Machine-learning estimates, not calculations

estimated HSE06 gives a complex of Ba at a Zr site and Nb at a Zr site in m-ZrO2 (remark: shallow levels aren't counted) a +1/-1 charge-state transition energy above the VBM of 1.43 eV. ML-predicted HSE06 predicts that a complex of C on the N site and a Zn atom occupying an Al site in wurtzite AlN (remark: shallow levels aren't counted) has a location of ε(0/-1) above the valence band edge of 1.46 eV. surrogate HSE06 gives a complex of Ti occupying one Sn site and a single H interstitial at nearest-neighbour separation in rutile SnO2 (remark: shallow levels aren't counted) a transition level above valence band (+2/+1) of 0.04 eV. ML-HSE06 gives an extra Be atom between lattice sites with an interstitial Ga atom as its nearest neighbour in wurtzite GaN (P63mc) (remark: shallow levels aren't counted) a transition level above valence band (+2/+1) of 2.59 eV. estimated HSE gives a monovacancy paired with vanadium at an interstitial site in Si (remark: shallow levels aren't counted) a transition level above valence band (0/-1) of 0.76 eV. ML-predicted HSE06 predicts that the La-on-Al substitution with the C-on-O substitution as its nearest neighbour in rhombohedral LaAlO3 (R-3c) (remark: shallow levels aren't counted) has a thermodynamic charge transition level (+4/+2) from the valence band of 2.46 eV. ML-estimated HSE06 predicts that a complex of F substituting for O and a Nb atom occupying a Hf site in monoclinic HfO2 (remark: shallow levels aren't counted) has a thermodynamic 0/-2 level above the valence band of 5.67 eV. surrogate HSE06 gives substitutional silicon on the carbon sublattice beside scandium at a carbon site in 4H-SiC (P63mc) (remark: shallow levels aren't counted) a thermodynamic +2/+1 level above the valence band of 0.66 eV. ML-estimated HSE06 predicts that a complex of substitutional As on the Ti sublattice and a Si_Ti substitution in anatase TiO2 (remark: shallow levels aren't counted) has a transition level above valence band (+1/-1) of 3.34 eV. ML-HSE gives interstitial Ni next to interstitial vanadium (V, which isn't a vacancy) in beta-Ga2O3 (C2/m) (remark: shallow levels aren't counted) a (4+/3+) level relative to the valence band maximum of 1.88 eV.